{"formula": "In3SnSe4", "sg": "I4/mmm", "xc": "ML-r2SCAN+rVV10", "estimated bandgap [eV]": 0.00}